All results below come from a machine-learned surrogate that estimates what the named method would give; none is a calculation or measurement. Some random noise has been added.

According to estimated HSE06, the binding energy (positive if they attract) (between neutral defects) for a complex of the sulfur interstitial and a carbon-on-oxygen substitution in beta-Ga2O3 equals 2.1 eV.
Applied to the Bi-S pair (BiO–SO) in α-quartz GeO$_{2}$, estimated HSE06 gives the pairing energy (neutral defects, positive means attraction) as -0.4 eV.
Modelling a single O interstitial at the Si(100) face beneath a layer of a-AlO1.29N0.14 (remark: an idealized interface; a learned potential made the glass) with estimated r2SCAN, one finds that the segregation energy is about -1.1 eV.
Estimated binding energy (positive if they attract) (between neutral defects) for a defect pair of an O self-interstitial and substitutional N on the O site in alpha-Al$_2$O$_3$ (estimated HSE06): 1.1 eV.
